Values estimated by a neural network for materials that may not exist.

With ML-r2SCAN, we obtain for Ti$_3$VNb$_4$ (P4/m, No. 83) an incompressibility of 140 GPa.

With ML-r2SCAN, we obtain for Tm$_3$ScTe$_6$ (Ia-3, No. 206) an incompressibility of 43.7 GPa.

With ML-r2SCAN, we obtain for HfAl$_3$Si (Pmmn, No. 59) an incompressibility of 114 GPa.

Calculations on CaTh$_3$N$_4$ (Pm-3m, No. 221) with ML-r2SCAN yield an incompressibility of 170 GPa.